Surrogate-model predictions

When substitutional Nb on the Ge sublattice diffusing with a Ge vacancy in charge state -3 in rutile GeO2 is calculated with estimated HSE06, the diffusion barrier is 3.32 eV.

We ran ML-predicted r2SCAN on Ag migration by the vacancy mechanism in Pt [Fm-3m] (fcc, on Pt's site, paired with a vacancy of Pt) and found that its rate-limiting migration barrier is 1.49 eV.

We ran ML-predicted r2SCAN on interstitially diffusing Sr in charge state +2 in Ge [Fd-3m] (diamond-cubic) and found that its migration enthalpy is 1.42 eV.

When interstitial Pt atoms in the +2 charge state in ZnO [P63mc] (wurtzite) is calculated with ML-HSE06, the migration barrier is 1.31 eV.

When Ru on interstitial sites [0] in Y3Al5O12 [Ia-3d] (garnet) is calculated with ML-estimated r2SCAN, the diffusion barrier is 0.94 eV.

When Cl_As–V_As pair in charge state +1 in AlAs [F-43m] (zinc-blende) is calculated with ML-r2SCAN, the migration barrier is 2.59 eV.

When migration of interstitial Ti in ZrSiO4 [I41/amd] (zircon-type, charge +3) is calculated with ML-estimated r2SCAN, the activation energy for migration is 0.57 eV.

When Ta_int(+3) in ZnTe (zinc-blende) is calculated with ML-r2SCAN, the migration barrier is 1.44 eV.

We ran ML-r2SCAN on the N_O-V_O pair in the +3 charge state in monoclinic HfO2 and found that its long-range migration barrier is 2 eV.

We ran surrogate r2SCAN on Ge migration by the interstitial mechanism in SnO [P4/nmm] (tetragonal, charge -2) and found that its rate-limiting migration barrier is 0.98 eV.

We ran surrogate r2SCAN on the interstitial N atom [+1] in In2O3 (bixbyite) and found that its activation energy for migration is 1.69 eV.

We ran ML-predicted r2SCAN on interstitially diffusing Cu, q = +2 in HfZrO4 (ordered ferroelectric) and found that its migration barrier is 1.72 eV.

When Fe atom at an interstitial site [+2] in Al2O3 (θ-phase) is calculated with ML-estimated r2SCAN, the energy barrier for diffusion (excluding formation) is 0.57 eV.

When Ta(Si) diffusing via V(Si) with charge 0 in Si [Fd-3m] (diamond-cubic) is calculated with surrogate r2SCAN, the migration barrier is 2.26 eV.

We ran surrogate HSE06 on the -2 state of the interstitial Si atom in wurtzite AlN and found that its migration barrier is 1.45 eV.

When interstitial vanadium diffusion in GaSb [F-43m, no. 216] (zinc-blende, charge state +1) is calculated with estimated r2SCAN meta-GGA, the migration barrier is 0.9 eV.

When As migration by the interstitial mechanism in ZrO2 [P42/nmc] (tetragonal, charge +3) is calculated with ML-predicted r2SCAN, the migration enthalpy is 1.97 eV.

We ran surrogate r2SCAN on Mg on interstitial sites in the 0 charge state in diamond and found that its migration energy is 1.85 eV.

We ran ML-estimated r2SCAN on Mo_int, q = +4 in GaN (wurtzite) and found that its migration barrier is 1.7 eV.

We ran surrogate r2SCAN on Si-site Au with an adjacent Si vacancy in CoSi2 (fluorite-type) and found that its migration barrier is 1.77 eV.

When the P interstitial with charge +1 in 3C-SiC is calculated with estimated r2SCAN, the rate-limiting migration barrier is 1.94 eV.

We ran ML-estimated r2SCAN on the Se interstitial carrying total charge 0 in bixbyite Y2O3 and found that its long-range migration barrier is 1.13 eV.

When Hf in interstitial configuration in the +2 charge state in rhombohedral YOF is calculated with ML-r2SCAN, the activation energy for migration is 1.94 eV.

We ran surrogate HSE06 on the 0 state of Pt on interstitial sites in Sc2O3 (bixbyite) and found that its migration barrier is 1.58 eV.